Estimated by a model fitted to DFT

When As replacing a Si atom next to substitutional B on the Si sublattice in silicon is calculated with ML-estimated HSE06, the binding energy at E_F = mid-gap is 0.37 eV.

When the nearest-neighbour configuration of one O atom in an interstitial position and Co at an interstitial site in monoclinic HfO2 is calculated with ML-predicted HSE06, the complex binding energy for total charge +1 is 1.32 eV.

We ran ML-HSE06 on Al on Ga's site next to La on Ga's site in β-Ga2O3 and found that its binding energy (attraction positive) for Al_Ga(0) + La_Ga(+1) → Al_Ga–La_Ga(+1) is 0.11 eV.

We ran ML-predicted HSE06 on Br on O's site next to F on O's site in corundum (Al2O3) and found that its association energy for Br_O(+1) + F_O(+1) → Br_O–F_O(+2) is -0.17 eV.

When a single Ga atom replacing Ge with one As atom in place of a host O atom as its nearest neighbour in rutile GeO2 is calculated with ML-predicted HSE06, the binding energy for As_O(+5) + Ga_Ge(-1) → As_O–Ga_Ge(+4) is 2.61 eV.

When a nearest-neighbor pair of a K_i interstitial and a K atom at an interstitial site in diamond is calculated with estimated HSE06, the binding energy associated with K_i(+1) + K_i(+1) + 2 e⁻ → K_i–K_i(0) is 0.52 eV.

When a single Li atom replacing Si directly beside the P-on-O substitution in α-quartz SiO2 (P3221) is calculated with ML-estimated HSE06, the equilibrium binding energy at the conduction band's bottom is -1.38 eV.

When the 1NN complex of an extra Be atom between lattice sites with the B_Hf substitutional defect in Hf0.5Zr0.5O2 in hafnia's polar orthorhombic form, with Hf and Zr in alternate (001) planes is calculated with surrogate HSE06, the pair binding energy (B_Hf(0) + Be_i(+2) → B_Hf–Be_i(+2)) is 1.44 eV.

When a nearest-neighbor pair of a Ge_Sr substitution and Cd replacing a Ti atom in tetragonal SrTiO3 is calculated with surrogate HSE06, the binding energy (positive if they attract) (between neutral defects) is 3.51 eV.

We ran ML-predicted HSE06 on a single I atom replacing O paired with the Mg-on-Zr substitution at nearest-neighbour distance in monoclinic ZrO2 and found that its charge-conserving binding energy for I_O(+3) + Mg_Zr(0) → I_O–Mg_Zr(+3) is 2.31 eV.

When the nearest-neighbour pair of a vacancy left by a missing Ga atom and Si substituting for Ga in wurtzite GaN (P63mc) is calculated with surrogate HSE06, the defect-pair binding energy for Si_Ga(+1) + v_Ga(-2) → Si_Ga–v_Ga(-1) is 1.23 eV.

We ran surrogate HSE06 on Be on Cd's site next to S on Te's site in zinc-blende CdTe and found that its binding energy associated with Be_Cd(0) + S_Te(0) → Be_Cd–S_Te(0) is -0.12 eV.

When a complex of beryllium substituting for silicon and oxygen on the silicon site in 3C-SiC is calculated with ML-estimated HSE06, the binding energy in the neutral charge state is 2.82 eV.

We ran estimated HSE06 on a Sn atom occupying a Ge site next to an extra, interstitial F atom in diamond-cubic Ge and found that its pair binding energy at total charge -1 is -0.01 eV.

When a Sn_Al substitution paired with a V_O vacancy in rhombohedral LaAlO3 (R-3c) is calculated with surrogate HSE06, the pair binding energy at total charge +3 is -0.29 eV.

When Na replacing an Al atom next to Si replacing an Al atom in wurtzite AlN is calculated with estimated HSE06, the stabilization energy of the pair in Na_Al(+1) + Si_Al(+1) → Na_Al–Si_Al(+2) is 0.01 eV.